Neural-network predictions for known or invented materials (not first-principles results).

Sr2ScPt2GaO7 in Ima2
functional: ML-HSE06
estimated bandgap: 2.5 eV

Sn₃CaI₈ in R3̄m
functional: ML-HSE06
estimated bandgap: 2.6 eV

Al₂NiS₄ in P3̄m1
functional: ML-HSE06
estimated bandgap: 2.4 eV

K3Bi3PuS8 in R-3m
functional: ML-HSE06
estimated bandgap: 1.9 eV

SnGa₃CaBN₆ in Cmc2₁
functional: ML-HSE06
estimated bandgap: 2.9 eV

C4H10DyN3O12 in P-1
functional: ML-HSE06
remark: 4f levels left out
estimated bandgap: 5.0 eV

C₂₂H₂₄N₄O₄Zn in P1̄
functional: ML-HSE06
estimated bandgap: 3.8 eV

K10Ta2SiO12 in P21/c
functional: ML-HSE06
estimated bandgap: 4.5 eV